Rough figures, taken from calculations and perturbed at random

beta-Ga2O3, Mg_Ga–Vac_O pair by approximate HSE06 -> binding energy (positive if they attract) (Fermi level at the conduction band's bottom) 0.42 eV
baddeleyite-type HfO2, Mg_Hf–Si_Hf pair by approximate HSE06 (remark: the host may rearrange around Mg_Hf–Si_Hf(0)) -> transition level above valence band (0/-2) 1.32 eV
cubic Y2O3, Si_Y–O_i pair by approximate HSE06 -> binding energy (positive if they attract) (Si_Y(+1) + O_i(-2) → Si_Y–O_i(-1)) 0.74 eV
wurtzite GaN (P63mc), Si on Ga's site next to interstitial N by approximate HSE06 -> binding energy (positive if they attract) (Fermi level at the conduction band's bottom) 0.87 eV
HfZrO4 (Pc, No. 7), N_O–Y_Zr pair, alloy in an ordered configuration by approximate HSE06 (remark: the host may rearrange around N_O–Y_Zr(+6); N_O–Y_Zr(+6) may not be converged; the host may rearrange around N_O–Y_Zr(+4); N_O–Y_Zr(+4) may not be converged) -> transition level above valence band (+6/+4) 0.95 eV
antiferrodistortive SrTiO3, Vac_O–Vac_Sr pair by approximate HSE06 (remark: sensitive to the host's soft mode; the perfect host can distort, which the reference lacks; the host may rearrange around v_Sr(0)) -> binding energy (positive if they attract) (between neutral defects) 5.44 eV
AlN, C_N–Ti_Al pair by approximate HSE06 -> transition level above valence band (0/-1) 5 eV
diamond cubic Si (Fd-3m), N on Si's site next to interstitial Ni by approximate HSE06 (remark: the host may rearrange around N_Si–Ni_i(0); the host may rearrange around N_Si–Ni_i(-1)) -> transition level above valence band (0/-1) 0.53 eV